Estimates from a network trained on simulations for possibly hypothetical materials:

With ML-r²SCAN, we obtain for Ba at infinite dilution in Re (space group No. 194) a heat of solution from its element of 6.68 eV. Calculations on Fm-3m LiF(100) on R-3m RbDyO2(0001) with ML-r²SCAN+rVV10 with HSE06 band edges (remark: 4f levels left out) yield a valence offset (film less substrate) of -6.95 eV. Calculations on MgCl2(0001)/Ga2Te5(121) with ML-r²SCAN+rVV10 with HSE06 band edges yield a valence offset (film less substrate) of -3.34 eV. Calculations on the (11-20) surface of BaInO2 (space group R-3m) with ML-r²SCAN yield a surface energy of 0.29 J/m2. Calculations on the (110) surface of MgCdC4 (space group P2221) with ML-r²SCAN yield an ionization energy of 4.61 eV. With ML-r²SCAN, we obtain for the (01-12) surface of GaMn3Y2 (space group No. 166) a work function of 3.39 eV. With ML-r²SCAN, we obtain for Lu2Fe6Ge5 (space group C2) a bulk modulus of 118 GPa. Calculations on the (110) surface of Ba2LaPaO6 (space group Fm-3m) with ML-r²SCAN+rVV10 yield an ionization energy of 4.55 eV. Calculations on Sn2HfCa6S8O4 (space group No. 4) with ML-r²SCAN yield a static dielectric constant of 15.4. With ML-r²SCAN+rVV10, we obtain for PbCa2S3 (space group No. 63) a mean electron effective mass of 0.270 m_e. With ML-r²SCAN, we obtain for diamond(001) covered by Mg an interface energy of 3.50 J/m². Calculations on CsV3TeSe2 (space group P21/m) with ML-HSE06+D3 yield a formation energy of -0.94 eV/atom. Calculations on the (100) surface of ZrS (space group No. 225) with ML-r²SCAN+rVV10 yield a work function of 3.20 eV. With ML-r²SCAN+rVV10, we obtain for amorphous Sb49Si22Se29 (remark: a learned potential made the glass) a formation energy of -0.03 eV/atom. Calculations on NaCaCrCl6 (space group P-31c) with ML-r²SCAN+U+rVV10 yield an estimated band gap of 2.93 eV. With ML-r²SCAN, we obtain for Cd4MnMg (space group No. 123) a plasma frequency of 6.03 eV.